# A fitted model's guesses for real and hypothetical materials (not first-principles results)

CaTi2Co2 in I4/mmm, No. 139 was studied in ML-r²SCAN, where its interband ε2 (1.25 eV) equals 21.7.

Within ML-r²SCAN, BaIn2As4 in Cmmm is found to have an interband ε2 (1.25 eV) of 6.3.

LaHg in Pm-3m was studied in ML-r²SCAN, where its interband ε2 (1.25 eV) equals 31.6.

CuAuZn4 in P4/mmm, No. 123 was studied in ML-r²SCAN, where its interband ε2 (1.25 eV) equals 14.2.

Zn3Co2PdRu3 in I4mm was studied in ML-r²SCAN, where its interband ε2 (1.25 eV) equals 46.2.

HfPt5Sb in P4/mmm was studied in ML-r²SCAN, where its interband ε2 (1.25 eV) equals 30.1.

Within ML-r²SCAN, YMg4Pd15 in P4/mmm is found to have an interband ε2 (1.25 eV) of 17.7.

Zr2CuSi4W in P31m, No. 157 was studied in ML-r²SCAN, where its interband ε2 (1.25 eV) equals 27.2.

Within ML-r²SCAN, Ca2Zn6Sn in P-3m1, No. 164 is found to have an interband ε2 (1.25 eV) of 42.9.

Within ML-r²SCAN, PtMn4 in Im-3m is found to have an interband ε2 (1.25 eV) of 20.2.

Within ML-r²SCAN, SrCuP2 in Cmcm is found to have an interband ε2 (1.25 eV) of 5.89.

Within ML-r²SCAN, Nb12MoSi3 in Pmmm is found to have an interband ε2 (1.25 eV) of 52.3.

Within ML-r²SCAN, V3Zn2 in C2/c, No. 15 is found to have an interband ε2 (1.25 eV) of 34.5.

Within ML-r²SCAN, YPd in P63/mmc is found to have an interband ε2 (1.25 eV) of 21.7.

MgAu2Al in P4/mmm, No. 123 was studied in ML-r²SCAN, where its interband ε2 (1.25 eV) equals 35.2.

Cu2Ni3Al in P-4m2, No. 115 was studied in ML-r²SCAN, where its interband ε2 (1.25 eV) equals 29.6.

La3Zn4Ge2 in C2/m, No. 12 was studied in ML-r²SCAN, where its interband ε2 (1.25 eV) equals 24.9.

Within ML-r²SCAN, VNi3Ga4 in P4/mmm, No. 123 is found to have an interband ε2 (1.25 eV) of 27.0.

Ti5Al3C in P63/mcm, No. 193 was studied in ML-r²SCAN, where its interband ε2 (1.25 eV) equals 27.4.

Within ML-r²SCAN, Nb2V2CoPdS8 in Cm, No. 8 is found to have an interband ε2 (1.25 eV) of 11.2.

Sr2Pt9Te in P4/mmm, No. 123 was studied in ML-r²SCAN, where its interband ε2 (1.25 eV) equals 32.6.

Within ML-r²SCAN, MgCu4Al8 in I4/mmm, No. 139 is found to have an interband ε2 (1.25 eV) of 62.

Zn2Co3Ge in P63/mmc, No. 194 was studied in ML-r²SCAN, where its interband ε2 (1.25 eV) equals 33.9.

Ti6Be7Ga16 in Fm-3m, No. 225 was studied in ML-r²SCAN, where its interband ε2 (1.25 eV) equals 36.1.

TiMnRhZn in F-43m, No. 216 was studied in ML-r²SCAN, where its interband ε2 (1.25 eV) equals 27.0.

Within ML-r²SCAN+rVV10, SrIn2Bi in I-4m2, No. 119 is found to have an interband ε2 (1.25 eV) of 39.3.

PdSiPo4 in Cmc21, No. 36 was studied in ML-r²SCAN+rVV10, where its interband ε2 (1.25 eV) equals 34.0.

Within ML-r²SCAN+rVV10, La5Ta3TiTe14 in P-42m, No. 111 is found to have an interband ε2 (1.25 eV) of 4.37.

Pr4RuAl in C2/c, No. 15 was studied in ML-r²SCAN, where its interband ε2 (1.25 eV) equals 31.8.

Ti4Nb2Bi in C2, No. 5 was studied in ML-r²SCAN, where its interband ε2 (1.25 eV) equals 38.8.

Within ML-r²SCAN, CMo2Rh9 in P4/mmm, No. 123 is found to have an interband ε2 (1.25 eV) of 64.

Sc2GaBi6Au6 in P4/mbm, No. 127 was studied in ML-r²SCAN+rVV10, where its interband ε2 (1.25 eV) equals 44.1.